Mg4Sn3GeN8 (R-3m) was studied in ML-DFT-r2SCAN, where its hole eff. mass (ab plane) equals 1.18 m0. Within ML-DFT-r2SCAN, Au2GeSiSr3 (Imm2) is found to have a Re ε_r at 633 nm wavelength of 3.2. Sc2BiP (Cmc21) was studied in ML-DFT-r2SCAN, where its RMS Fermi velocity equals 4.05 ×10⁵ m/s. 79.5HfO2·16.3B2O3·4.2Sc2O3 glass was studied in ML-r²SCAN with HSE06's shift (remark: a learned potential made the glass; this method failed a lab check), where its RI at 633 nm equals 1.977. Within ML-r²SCAN+rVV10 and r²SCAN, Al4As4Ge2Te (P213) is found to have an α_h of 0.215. the Pd-Cu-Ga compound Pd6Cu5Ga (Immm) was studied in ML-DFT-r2SCAN, where its ε″(633 nm) equals 19.0. Within ML-r²SCAN shifted to the HSE06 gap, As5B12PrZn3 (P21) is found to have a zero-frequency electronic birefringence Δn(0) of 0.173. BrGa3Ge3K4O12 (P-43n) was studied in ML-DFT-r2SCAN, where its ZPVE equals 62.8 meV atom⁻¹. Within ML-r²SCAN+rVV10 and r²SCAN, Ag2CdSiTe2O2 (C2) is found to have a maximum longitudinal piezoelectric coefficient e_33* of 0.45 C/m2. the magnesium selenide MgSe (F-43m) (evaluated at temperature T = 300 K) was studied in ML-DFT-r2SCAN, where its lattice thermal diffusivity (D_lat) equals 18.0 mm²/s. the strontium palladium sulfide Sr2PdS3 (Cmcm) was studied in ML-r²SCAN+rVV10, where its DOS effective mass m*_DOS (holes) equals 4.1 m0. Within ML-DFT-r2SCAN, the yttrium scandium sulfide YSc2S (R3m) is found to have a largest principal plasma frequency of 1.98 eV. Within ML-r²SCAN+rVV10 and r²SCAN, the palladium sulfide PdS2 (R-3m) is found to have an α_h of 0.126. the Ti-Pt-Ba compound Ti2Pt3Ba (C2/m) was studied in ML-DFT-r2SCAN, where its volume per atom equals 20.7 Å3/atom. Within ML-DFT-r2SCAN, glassy Zr80Ni15Ir5 (remark: a learned potential made the glass) is found to have a mean coordination number (MCN) of 12.4. Within ML-r²SCAN+rVV10, CsScGeSe3 (P21/m) is found to have a m*_DOS (electrons) of 1.17 m0. Within ML-DFT-r2SCAN, the Sr-La compound SrLa5 (P4/mmm) is found to have a Pugh's ductility index (B/G) of 1.47. Fe2CuSi (F-43m) was studied in ML-DFT-r2SCAN, where its N(E_F) equals 0.456 per eV per atom. the Ca-Ag-Zn compound CaAg6Zn5 (Cmmm) was studied in ML-DFT-r2SCAN, where its Im ε_inter at ħω = 2 eV equals 12.2. A neutral vacant scandium site in AgPd5Sc2Si2 (Pbam) (Sc-rich limit) was studied in ML-DFT-r2SCAN, where its formation energy of the unrelaxed defect equals 3.46 eV. Within ML-DFT-r2SCAN, AgGa4Ge (I4/mcm) is found to have a L* value of 90.1. Within ML-DFT-r2SCAN, the Sc-In-Zn compound Sc2In2Zn (P4/mbm) is found to have a volume-specific absorption cross-section σ_abs/V of a small sphere in H₂O (700–1350 nm) of 5.84 μm²/μm³. GdI2S2Sc (Pmm2) was studied in ML-r²SCAN+rVV10, where its VB1–VB2 splitting in the spin channel of the VBM equals 0.063 eV. LaGeAu4In2 (R-3m) was studied in ML-DFT-r2SCAN, where its v_m equals 1.37 km/s.